Predictions of a model fitted to DFT for known or invented materials (not simulated directly).

ML-r²SCAN+rVV10 predicts that tetragonal barium titanate (100) grown on copper(111), lattice match 3 (remark: this method failed a lab check) has a W_sep of 1.4 J m-2.
ML-r²SCAN+rVV10 predicts that CaAgP(10-10) grown on cubic carbon(100) (remark: this method failed a lab check) has a W_sep of 2.7 J m-2.
ML-r²SCAN+rVV10 predicts that BaNb7O9(001) grown on bcc tungsten(110), lattice match 2 (remark: this method failed a lab check) has a W_sep of 2.0 J m-2.
ML-r²SCAN+rVV10 predicts that lithium sulfide (110) grown on calcium titanate (001) (remark: this method failed a lab check) has a W_sep of 1.2 J m-2.
ML-r²SCAN+rVV10 gives hexagonal carbon(0001) grown on lead bromide (001) (remark: this method failed a lab check) a W_sep of 0.3 J m-2.
ML-r²SCAN+rVV10 predicts that P63/mmc MnSb(10-10) on Pnma Sb2Se3(100) (remark: this method failed a lab check) has a W_sep of 0.5 J m-2.
ML-r²SCAN+rVV10 predicts that LaMg(100) grown on RbLaO2(10-14) (remark: this method failed a lab check) has a W_sep of 1.0 J m-2.
ML-r²SCAN+rVV10 predicts that dysprosium(10-10) grown on barium magnesium niobate (01-11) (remark: this method failed a lab check) has a W_sep of 2.5 J m-2.
ML-r²SCAN+rVV10 gives copper zinc silicon sulfide (010) grown on Ba2HfS4(001) (remark: this method failed a lab check) a W_sep of 0.5 J m-2.
ML-r²SCAN+rVV10 gives Fm-3m Co2MnSi(110) on Pna21 ZnGeN2(010) (remark: this method failed a lab check) a W_sep of 2.3 J m-2.
ML-r²SCAN+rVV10 predicts that Ge4As2Te7(0001) grown on monazite terbium phosphate (001) (remark: this method failed a lab check) has a W_sep of 0.3 J m-2.
ML-r²SCAN+rVV10 predicts that F-43m ScNiSb(100) on F-43m ZnS(110) (remark: this method failed a lab check) has a W_sep of 1.1 J m-2.
ML-r²SCAN+rVV10 gives tribarium silicate (112) grown on praseodymium oxychloride (001), lattice match 2 (remark: this method failed a lab check) a W_sep of 0.3 J m-2.
ML-r²SCAN+rVV10 predicts that CaTa4O11(11-20) grown on titanium dioxide (101) (I41/amd) (remark: this method failed a lab check) has a W_sep of 1.3 J m-2.
ML-r²SCAN+rVV10 predicts that Pn-3m SiC2N4(110) on Ia-3 In2O3(110) (remark: this method failed a lab check) has a W_sep of 0.7 J m-2.
ML-r²SCAN+rVV10 gives VTc(111) grown on manganese telluride (10-12) (remark: this method failed a lab check) a W_sep of 2.7 J m-2.
ML-r²SCAN+rVV10 predicts that C2/m CuAl(11-2) on Cmcm ScSi(111) (remark: this method failed a lab check) has a W_sep of 2.3 J m-2.
ML-r²SCAN+rVV10 predicts that potassium oxide (111) grown on copper gallium diselenide (110) (remark: this method failed a lab check) has a W_sep of 0.4 J m-2.
ML-r²SCAN+rVV10 predicts that RbNdSe2(0001) grown on ditantalum boride (001) (remark: this method failed a lab check) has a W_sep of 0.4 J m-2.
ML-r²SCAN+rVV10 gives magnesium sulfide (100) grown on tin dioxide (100), lattice match 4 (remark: this method failed a lab check) a W_sep of 0.6 J m-2.
ML-r²SCAN+rVV10 gives Fm-3m Au(111) on P-4m2 InGaP2(112) [zincblende (110)] (remark: this method failed a lab check) a W_sep of 1.4 J m-2.
ML-r²SCAN+rVV10 gives antimony(0001) grown on tungsten diselenide (0001) (remark: this method failed a lab check) a W_sep of 0.3 J m-2.
ML-r²SCAN+rVV10 predicts that Pnma Nb2C(100) on Fd-3m YPt2(100) (remark: this method failed a lab check) has a W_sep of 3.8 J m-2.
ML-r²SCAN+rVV10 predicts that aluminum fluoride (0001) grown on terbium oxytelluride (101) (remark: this method failed a lab check) has a W_sep of 1.0 J m-2.